Compound; Space group; Theory; Result
K3Nb(O2)4; I-42m; ML-HSE06; high-frequency relative permittivity 2.58
orthorhombic GaAsO4; Cmcm; ML-HSE06; high-frequency relative permittivity 3.34
orthorhombic Pb2SnS4; Pbam; ML-r2SCAN; ε_∞ (r2SCAN) 8.5
trigonal SrMg2P2; P-3m1; ML-HSE06; high-frequency relative permittivity 6.80
monoclinic LiGaSi2Se6; Cc; ML-HSEsol; high-frequency relative permittivity 5.31
monoclinic Na2Ca3PuO6; C2/m; ML-r²SCAN+U and HSE06; high-frequency relative permittivity 3.31
tetragonal Ca2Ti2O5Br2; I4/mmm; ML-r2SCAN; ε_∞ (r2SCAN) 4.46
RaIn4Te7; Pc; ML-r²SCAN and r²SCAN+rVV10; high-frequency relative permittivity 7.71
hexagonal Nd3WO6(AlO3); P63; ML-r2SCAN; high-frequency relative permittivity 4.22
monoclinic Mg6TaPO10; C2/c; ML-r²SCANh; high-frequency relative permittivity 3.26
tetragonal BaInI2F; P4/nmm; ML-HSE06; high-frequency relative permittivity 4.65
monoclinic Ca3Au2O4; C2/m; ML-r²SCAN and HSE06; high-frequency relative permittivity 4.55
C10H10O2S2; P21; ML-r2SCAN; ε_∞ (r2SCAN) 3.06
orthorhombic SmTiO3; Pnma; ML-r²SCAN+U and HSE06; high-frequency relative permittivity 4.82
monoclinic Sr(YF4)2; C2/m; ML-HSE06; high-frequency relative permittivity 2.34
tetragonal InSnSbO6; P42nm; ML-HSE06; high-frequency relative permittivity 3.94
monoclinic CaYAgBaO4; P2/m; ML-r2SCAN; ε_∞ (r2SCAN) 4.15
BaSrTi2O6; P4/mmm; ML-r2SCAN; ε_∞ (r2SCAN) 5.88
orthorhombic Na2S5; Pnma; ML-r2SCAN; ε_∞ (r2SCAN) 3.98
orthorhombic KRb2Li2N5O14; P212121; ML-HSE06, on the structure from r²SCAN; optical dielectric constant ε_∞ calculated with HSE06 2.11
monoclinic Li2MgO2; C2/m; ML-r²SCAN and HSE06; high-frequency relative permittivity 2.75
rhombohedral TlLiGe2Br3Cl3; R3; ML-r2SCAN; high-frequency relative permittivity 3.97
monoclinic K3GdHfGaF13; C2/m; ML-r2SCAN; high-frequency relative permittivity 2.12
hexagonal Cd(OH)F; P63mc; ML-r2SCAN; high-frequency relative permittivity 2.87
rhombohedral Ca2InTaO6; R3; ML-r2SCAN; ε_∞ (r2SCAN) 4.07
monoclinic Cs2BeO2; P21/c; ML-HSE06; high-frequency relative permittivity 2.85
ZnHgS2; Cmm2; ML-HSE06; high-frequency relative permittivity 6.22
orthorhombic BiPb29I15O26; Pbam; ML-r²SCAN and HSE06; high-frequency relative permittivity 5.95
triclinic BiZn2VO6; P-1; ML-r2SCAN; ε_∞ (r2SCAN) 4.51
triclinic CoGaBr6; P-1; ML-r²SCAN+U and HSE06; high-frequency relative permittivity 4.53
orthorhombic FrLi2As; Pmmn; ML-r²SCAN and r²SCAN+rVV10; high-frequency relative permittivity 6.06
Sr5Zr6Cu6O21; Pca21; ML-HSE06; high-frequency relative permittivity 4.38